# Learned estimates of DFT results for real and hypothetical materials

[ML-r2SCAN+U+rVV10] monoclinic Ir2Sn2GdCsI14 (P2_1, monoclinic): electron band mass = 3 m0
[ML-r2SCAN] tetragonal Al2Zn5Se8 (I-4m2, tetragonal): electron band mass = 0.18 m0